Estimates from a network trained on simulations for real and hypothetical materials:

When a Ru(11-20) contact to 1L WSe2 is calculated with ML-r²SCAN+rVV10, the energy per unit area to separate the interface into unrelaxed slabs is 1.4 J/m².
When a Sb(01-12) contact to 1L GaTe is calculated with ML-r²SCAN+rVV10, the energy per unit area to separate the interface into unrelaxed slabs is 0.3 J/m².
We ran ML-r²SCAN+rVV10 on monolayer arsenene on Y(10-10) and found that its energy per unit area to separate the interface into unrelaxed slabs is 5.0 J/m².
When a Co(0001) contact to 1L Sb2Te3 is calculated with ML-r²SCAN+rVV10, the energy per unit area to separate the interface into unrelaxed slabs is 1.5 J/m².
We ran ML-r²SCAN+rVV10 on monolayer WSi2N4 on TaC(100) and found that its energy per unit area to separate the interface into unrelaxed slabs is 0.4 J/m².
When a Ta(100) contact to 1L MoS2 is calculated with ML-r²SCAN+rVV10, the energy per unit area to separate the interface into unrelaxed slabs is 3.3 J/m².
We ran ML-r²SCAN+rVV10 on a Sb(0001) contact to 1L GaTe and found that its energy per unit area to separate the interface into unrelaxed slabs is 0.2 J/m².
When monolayer α-In2Se3 (octahedral In down) on Ru(10-11) is calculated with ML-r²SCAN+rVV10, the energy per unit area to separate the interface into unrelaxed slabs is 3.7 J/m².
We ran ML-r²SCAN+rVV10 on a TiTe2 contact to 1L SnS and found that its energy per unit area to separate the interface into unrelaxed slabs is 0.3 J/m².
When monolayer WSe2 on IrTe2 is calculated with ML-r²SCAN+rVV10, the energy per unit area to separate the interface into unrelaxed slabs is 0.3 J/m².
We ran ML-r²SCAN+rVV10 on monolayer GaSe on MoSi2(110) and found that its energy per unit area to separate the interface into unrelaxed slabs is 0.6 J/m².
When an Y(0001) contact to 1L SnS is calculated with ML-r²SCAN+rVV10, the energy per unit area to separate the interface into unrelaxed slabs is 4.3 J/m².
We ran ML-r²SCAN+rVV10 on an Os(0001) contact to 1L PtTe2 and found that its energy per unit area to separate the interface into unrelaxed slabs is 1.8 J/m².
When monolayer Bi2Te3 on Re(0001) is calculated with ML-r²SCAN+rVV10, the energy per unit area to separate the interface into unrelaxed slabs is 1.7 J/m².
When a TiN(100) contact to 1L GaSe is calculated with ML-r²SCAN+rVV10, the energy per unit area to separate the interface into unrelaxed slabs is 0.6 J/m².
When an Y(10-10) contact to 1L SnSe is calculated with ML-r²SCAN+rVV10, the energy per unit area to separate the interface into unrelaxed slabs is 4.1 J/m².
When an IrO2(110) contact to 1L BiOCl is calculated with ML-r²SCAN+rVV10, the energy per unit area to separate the interface into unrelaxed slabs is 0.8 J/m².
We ran ML-r²SCAN+rVV10 on a TiN(110) contact to 1L ZrNCl and found that its energy per unit area to separate the interface into unrelaxed slabs is 1.2 J/m².
We ran ML-r²SCAN+rVV10 on an Ag(100) contact to 1L ZrSe2 and found that its energy per unit area to separate the interface into unrelaxed slabs is 0.9 J/m².
When a ZrSiSe contact to 1L BiOI is calculated with ML-r²SCAN+rVV10, the energy per unit area to separate the interface into unrelaxed slabs is 0.2 J/m².
When an Ag(100) contact to 1L BiOI is calculated with ML-r²SCAN+rVV10, the energy per unit area to separate the interface into unrelaxed slabs is 0.5 J/m².
We ran ML-r²SCAN+rVV10 on a NiAl(110) contact to 1L WS2 and found that its energy per unit area to separate the interface into unrelaxed slabs is 0.6 J/m².
When a Co(10-10) contact to 1L arsenene is calculated with ML-r²SCAN+rVV10, the energy per unit area to separate the interface into unrelaxed slabs is 2.0 J/m².
When a NbS2 contact to 1L WSe2 is calculated with ML-r²SCAN+rVV10, the energy per unit area to separate the interface into unrelaxed slabs is 0.4 J/m².
When a Bi(0001) contact to 1L Bi2Se3 is calculated with ML-r²SCAN+rVV10, the energy per unit area to separate the interface into unrelaxed slabs is 0.3 J/m².
We ran ML-r²SCAN+rVV10 on a Pd(111) contact to 1L WSSe (Se side down) and found that its energy per unit area to separate the interface into unrelaxed slabs is 1.2 J/m².
We ran ML-r²SCAN+rVV10 on an Os(10-10) contact to 1L WSi2N4 and found that its energy per unit area to separate the interface into unrelaxed slabs is 0.5 J/m².
When a MoSi2(110) contact to 1L MoSe2 is calculated with ML-r²SCAN+rVV10, the energy per unit area to separate the interface into unrelaxed slabs is 0.8 J/m².
When monolayer GaSe on TaS2 is calculated with ML-r²SCAN+rVV10, the energy per unit area to separate the interface into unrelaxed slabs is 0.3 J/m².
When a TaN(100) contact to 1L antimonene is calculated with ML-r²SCAN+rVV10, the energy per unit area to separate the interface into unrelaxed slabs is 2.3 J/m².